formula  symmetry  system  theory  remark  result
CsNaTe  P4/nmm  Cl on Te's site  ML-HSE  further charges may be stable  (+1/0) CTL above the VBM 2.7 eV
Cu (111) in contact with rhenium diboride-structured ReB2 (10−10)  -  -  ML-r2SCAN+rVV10  this method failed a lab check  interfacial cleavage energy 3.9 J m-2
O in the Cu matrix (T = 500 K)  -  -  ML-r²SCAN  -  GB segregation free energy -0.9 eV
Ru (0001) in contact with antifluorite-structured Li2O (110)  -  -  ML-r2SCAN+rVV10  this method failed a lab check  interfacial cleavage energy 1.3 J m-2
zinc vanadium nitride Zn2VN3  No. 36  antisite vanadium on the Zn sublattice  ML-DD-RSH-CAM  further charges may be stable  (0/-1) CTL above the VBM 2.4 eV
RuSrOF4  No. 57  -  ML-HSE  -  optical dielectric constant 3.5
cubic CoSi (110)/monoclinic GaTe (20-1) Schottky contact  -  -  ML-r2SCAN+rVV10 with HSE06 band edges  this method failed a lab check  n-type SBH 0.9 eV
CuBaSeF  No. 129  (101) face, from the bulk band edges  ML-r²SCAN  -  ionization potential (IP) 3.3 eV
InP (indium monophosphide)  No. 216  Sn substitutional on In  ML-r2SCAN+rVV10 with HSE06 band edges  further charges may be stable  (+1/0) CTL above the VBM 1.4 eV
potassium phosphide KP3  No. 1  (01-2) face  ML-r2SCAN+rVV10  -  surface energy σ 0.3 J m-2
amorphous Si94Te6 oxide  -  -  ML-r2SCAN+rVV10  a learned potential made the glass  formation energy E_f -2.9 eV atom⁻¹
Rb2Ag2ZrSeS3  P1  -  ML-r2SCAN+rVV10  -  shear modulus 11 GPa